Machine-learning estimates, not calculations

surrogate HSE06 run on β-Ga2O3 (space group C2/m), Te_O-C_i complex (remark: shallow levels aren't counted) finished: ε(+4/+2) referenced to the valence band edge = 1.13 eV
ML-HSE06 run on monoclinic ZrO2 (space group P21/c), Nb-on-Zr substitution next to Si at a site normally held by O (remark: shallow levels aren't counted) finished: ε(+3/+1) referenced to the valence band edge = 2.7 eV
estimated HSE06 run on anatase TiO2, C_O substitution paired with zinc on the titanium site (remark: shallow levels aren't counted) finished: +4/+2 level, VBM-referenced = 2.66 eV
ML-estimated HSE06 run on sapphire (Al2O3), Fe_Al-Zn_Al complex (remark: shallow levels aren't counted) finished: transition level above valence band (+1/0) = 0.95 eV
surrogate HSE06 run on wurtzite AlN, As substituting for N next to a Fe_i interstitial (remark: shallow levels aren't counted) finished: energy of the +1/0 transition above the valence band top = 3.46 eV
ML-estimated HSE06 run on monoclinic HfO2, Be at a site normally held by Hf with Ag on the Hf sublattice as its nearest neighbour (remark: shallow levels aren't counted) finished: location of ε(0/-1) above the valence band edge = 0.88 eV
ML-predicted HSE06 run on HfZrO4 (space group Pc), substitutional Ti on the Hf site next to a single Na atom replacing Zr, an ordered alloy (remark: shallow levels aren't counted) finished: ε(-1/-3) referenced to the valence band edge = 1.65 eV
ML-estimated HSE06 run on 2H-MoS2 (space group P63/mmc), Ga at a site normally held by Mo in the first coordination shell of W occupying one Mo site (remark: shallow levels aren't counted) finished: (0/-1) level measured from the valence band maximum = 0.18 eV
ML-HSE06 run on diamond, Co interstitial beside Na at a C site (remark: shallow levels aren't counted) finished: ε(0/-1) above the valence band maximum = 2.39 eV
ML-HSE06 run on cubic BN, substitutional C on the B site and a single As atom replacing B on neighbouring sites (remark: shallow levels aren't counted) finished: +3/+1 ionization level above the VBM = 2.68 eV
ML-predicted HSE06 run on wurtzite GaN, 1NN complex of one Ge atom in place of a host Ga atom with an extra Be atom between lattice sites (remark: shallow levels aren't counted) finished: ε(+3/+1) − E_V = 2.68 eV
ML-predicted HSE06 run on 4H-SiC, Br on C's site next to F on C's site (remark: shallow levels aren't counted) finished: 0/-1 level relative to the VBM = 2.94 eV
surrogate HSE06 run on zinc-blende InP, Al_In-F_i pair (remark: shallow levels aren't counted) finished: transition level above valence band (+1/-1) = 0.41 eV
ML-estimated HSE06 run on α-quartz SiO2, Si vacancy and an extra K atom between lattice sites side by side (remark: shallow levels aren't counted) finished: transition level above valence band (-1/-2) = 4.85 eV
surrogate HSE06 run on rock-salt MgO, nearest-neighbour pair of Fe substituting for Mg and the Sr_Mg substitutional defect (remark: shallow levels aren't counted) finished: transition level above valence band (+1/0) = 3.38 eV
ML-HSE06 run on wurtzite BeO (space group P63mc), Be vacancy directly beside interstitial K (remark: shallow levels aren't counted) finished: +1/0 thermodynamic level (from VBM) = 1.13 eV
ML-estimated HSE06 run on β-Si3N4, Sr substituting for Si and Si at a site normally held by N on neighbouring sites (remark: shallow levels aren't counted) finished: transition level above valence band (+1/0) = 2.58 eV
surrogate HSE06 run on wurtzite ZnO, Ag_Zn substitutional defect in the first coordination shell of one Sr atom in place of a host Zn atom (remark: shallow levels aren't counted) finished: thermodynamic +1/0 level above the valence band = 0.27 eV
ML-predicted HSE06 run on zinc-blende GaAs (space group F-43m), Ga on As's site next to Mg on Ga's site (remark: shallow levels aren't counted) finished: transition level above valence band (0/-1) = 0.54 eV
ML-HSE06 run on HfSiO4 (space group I41/amd), nearest-neighbour pair of Nb on the Si sublattice and the In-on-Hf substitution (remark: shallow levels aren't counted) finished: (+1/0) level measured from the valence band maximum = 0.13 eV
surrogate HSE06 run on orthorhombic Si2N2O, C on the O site next to a Fe_Si substitution (remark: shallow levels aren't counted) finished: E(-3/-4) − E_VBM = 5.71 eV
ML-HSE06 run on bixbyite Y2O3, Ga_Y-Lu_Y pair (remark: shallow levels aren't counted) finished: 0/-2 level relative to the VBM = 5.03 eV
estimated HSE06 run on rhombohedral LaAlO3, La_O-Sn_La complex (remark: shallow levels aren't counted) finished: +6/+4 ionization level above the VBM = 1.98 eV
ML-predicted HSE06 run on In0.5Ga0.5As, with In and Ga in alternate (001) planes (the real alloy is mostly random), Be on Ga's site next to Cd on In's site (remark: shallow levels aren't counted) finished: transition level above valence band (0/-2) = 0.16 eV
ML-predicted HSE06 run on diamond-cubic Ge (space group Fd-3m), nearest-neighbor pair of Na substituting for Ge and substitutional In on the Ge sublattice (remark: shallow levels aren't counted) finished: transition level above valence band (0/-1) = 0.32 eV
estimated hybrid DFT (HSE06) run on diamond cubic elemental silicon (space group Fd-3m), vanadium interstitial adjacent to substitutional B (remark: shallow levels aren't counted) finished: transition level ε(0/+1) measured from the VBM = 0.83 eV
estimated HSE06 run on zinc-blende ZnTe, Nb_Zn-V_Te pair (remark: shallow levels aren't counted) finished: 0/-1 level, VBM-referenced = 1.75 eV
ML-HSE06 run on cubic BAs, arsenic substituting for boron paired with zinc replacing a boron atom (remark: shallow levels aren't counted) finished: E(+1/0) − E_VBM = 1.28 eV